Surrogate-model predictions

* hexagonal Tm (10-11) with a tetragonal CuAl2 (110) overlayer: ML-r2SCAN+rVV10 work of separation 2.92 J/m^2
* P63/mcm Sc5Ge3(0001) on Pm-3m MgPd(111): ML-r2SCAN+rVV10 work of separation 3.43 J/m^2
* tetragonal MnIr (110) with a WC-type ZrTe (10-10) overlayer: ML-r2SCAN+rVV10 work of separation 2 J/m^2
* Cmcm BaPd(111) on Cmcm NiB(111): ML-r2SCAN+rVV10 work of separation 2.19 J/m^2